formula & method & result \\
\hline
P-4m2 InGaAs2(100) [zincblende (110)]/R-3m Cs2O(10-14) heterojunction & ML-r²SCAN+rVV10 with HSE06 band edges & barrier height for holes going from InGaAs2 to Cs2O 0.30 eV \\
P3_121 BeF2(10-10)/R-3c InBO3(10-14) heterojunction & ML-r²SCAN+rVV10 with HSE06 band edges & barrier height for holes going from BeF2 to InBO3 -2.88 eV \\
R-3c GaF3(01-12) on Cmcm KCuO2(010), fit 3 & ML-r²SCAN+rVV10 with HSE06 band edges & barrier height for holes going from GaF3 to KCuO2 -5.95 eV \\
P2_1/c La2Si2O7(011)/P6_3/mmc MoTe2(0001) heterojunction, fit 2 & ML-r²SCAN+rVV10 with HSE06 band edges & barrier height for holes going from La2Si2O7 to MoTe2 -0.87 eV \\
Pnma SrCaSn(100)/Cmc2_1 Si2N2O(110) heterojunction & ML-r²SCAN+rVV10 with HSE06 band edges & barrier height for holes going from SrCaSn to Si2N2O 3.57 eV \\
I-42d MgSiAs2(001)/Pbcn BiVO4(010) heterojunction & ML-r²SCAN+rVV10 with HSE06 band edges & barrier height for holes going from MgSiAs2 to BiVO4 2.59 eV \\
P4/nmm LaOCl(001)/P4_2/nmc HfO2(001) heterojunction & ML-r²SCAN+rVV10 with HSE06 band edges & barrier height for holes going from LaOCl to HfO2 0.78 eV \\
P4/ncc Sr3SiO5(110) on C2/c Ta2O5(111) & ML-r²SCAN+rVV10 with HSE06 band edges & barrier height for holes going from Sr3SiO5 to Ta2O5 1.41 eV \\